Approximate values from a learned model for materials that may not exist

Calculations on the K6BrCl5(112) surface (C2/m, monoclinic) with ML-r2SCAN+rVV10 yield an ionization energy of 6.26 eV.

With ML-r2SCAN+U, we obtain for the ordered Cd0.2Mg0.8O(100) surface (Pnnm, orthorhombic) an ionization energy of 5.07 eV.

With ML-r2SCAN+rVV10, we obtain for the Ag2GeS3(001) surface (P-1, triclinic) an ionization energy of 5.78 eV.

Calculations on the KHfReN4(120) surface (Pna2_1, orthorhombic) with ML-r2SCAN+rVV10 yield an ionization energy of 4.54 eV.